Estimates, from a fitted model

Columns: ML-estimated static dielectric constant; ML-estimated highest phonon frequency [cm⁻¹]; ML-estimated shear modulus [GPa]
YZrTaO6 (Pbcn) is 23, 847, 81
Cs2Yb3F11 is 8, 478, 24.4
CaZr2Tl2O8 is 24, 701, 65
Se0.92Te0.08 is 14, 247, 10.9